The following values are all machine-learning estimates of the named functional's results, rather than calculations or measurements. Some random noise has been added.

Going by ML-HSE06, the binding energy (separated minus paired, all defects neutral) for the W_i defect in the first coordination shell of the W_i defect in fluorite CaF2 should be about 0.70 eV.
For Pt(001)/matlockite-type BiOCl(001) with 0.60 ML of Zr between film and substrate (remark: this method failed a lab check: a work of adhesion's change between two substrates), ML-r2SCAN+rVV10 gives the work of adhesion (energy per area to part the interface into relaxed surfaces, leaving the impurity where the energy is lower) as 1.3 J/m2.
This section concerns the TiAl(101)/Hf-ended SrHfO3(101) (orthorhombic perovskite structure) interface with an amount of O equivalent to 1/4 ML (remark: this method failed a lab check: a work of adhesion's change between two substrates), whose film-substrate work of separation (including relaxation, with the impurity remaining on the surface where it is more stable) in ML-r2SCAN+rVV10 is 1.6 J/m2.
With exchange and correlation described by ML-r2SCAN, the relaxed separation work (lower of the values for leaving the impurity on the film or on the substrate) for the Pt(001)/monoclinic tungsten trioxide-type WO3(001) stack with N at 2.8 atoms per nm² between the layers (remark: not checked against measurements) is 0.3 J/m2.
The ML-HSE06 binding energy (separated minus paired, all defects neutral) for the first-neighbour pair formed by Re substituting for Si and the Cr_Zr substitutional defect in ZrSiO4 is 2.3 eV.
The ML-HSE06 association energy (energy released on pairing, with all species neutral) for Si with Cu on the Si sublattice sitting right next to an extra Hf atom between lattice sites is 2.30 eV.
Next is the nearest-neighbour configuration of a single B interstitial and the Ca-on-Ge substitution in Ge, where ML-HSE06 puts the neutral-pair binding energy (positive when the pair is more stable than its separate neutral parts) at 3.6 eV.
The table lists the ML-r2SCAN interfacial work of separation for the Ag(001)/ζ-Fe2N-type W2C(111) boundary decorated with C at 1.17 monolayer coverage (remark: not checked against measurements) as about 0.9 J/m².
The table lists the ML-r2SCAN interface segregation energy for Sn occupying one Ge site at the interface of Ge(110) with an overlayer of TaGe2 (CrSi2 type) (remark: an idealized interface) as -0.37 eV.
In ML-HSE06, the neutral complex binding energy associated with C on the O sublattice immediately neighbouring the Cl_i defect in hexagonal La2O3 is about 1.2 eV.
